Estimates from a network trained on simulations:

[ML-r2SCAN] MgBe₂O₃ in #44: static dielectric constant = 7.2
[an ML model of a learned potential] amorphous Si77La18Ti5 oxide: density = 2.96 g/cm³
[ML-r2SCAN+rVV10 with HSE06 band edges] HfS3 in P21/m, N on S's site, in the growth that favours it most (remark: further charges may be stable): formation energy with Fermi level in mid gap = 2.64 eV
[ML-r2SCAN] PbSn in contact with a-ZrO₂ (remark: a learned potential made the glass; this method failed a lab check): effective work function = 4.22 eV
[ML-r2SCAN] titanium in #194, dilute W impurity: heat of solution from its element = 0.75 eV
[ML-HSE06] cadmium selenide in #186, substitutional erbium on the cadmium site (ErCd) (remark: further charges may be stable; 4f levels left out): transition level above valence band (+1/0) = 1.57 eV
[ML-r2SCAN] Tl₆W₂TeO₁₈ in #150: electronic permittivity = 5.83
[ML-r2SCAN+rVV10] Al₀.₈₇Lu₀.₁₃O₀.₆N₀.₆ glass (remark: a learned potential made the glass): density = 4.16 g/cm³
[an ML model of a learned potential] Sr₀.₆₁Si₀.₃₂La₀.₀₇O₀.₆₉₂N₀.₄₄₂ glass: density = 4.19 g/cm³
[ML-r2SCAN] (Al₂O₃)₀.₅₆₂(TiO₂)₀.₃₅₉(GeO₂)₀.₀₇₈ glass (remark: a learned potential made the glass): static dielectric constant = 11.9
[ML-r2SCAN] AcTe2Bi in Cmcm: phonon-limited resistivity at 300 K = 59 μΩ cm
[ML-HSE06 + spin-orbit coupling] In0.25Ga0.75As0.25Sb0.75/In0.125Al0.5625Ga0.3125As0.125Sb0.875 on InP(001) (remark: this method failed a lab check): hole barrier from the first layer into the second = 0.18 eV